ML estimates for real and hypothetical materials

[ML-r2SCAN+rVV10] InAsSe2 in R-3m, neutral As vacancy, As-rich: defect formation enthalpy ΔHf = -0.13 eV
[ML-HSE06] LiAgSe in I4/mmm, neutral vacant Se site (Va_Se), under selenium-rich conditions: defect formation enthalpy ΔHf = 2.31 eV